Y4GeTe4 in C2/m was studied in ML-r²SCAN+rVV10, where its E-modulus equals 77 GPa.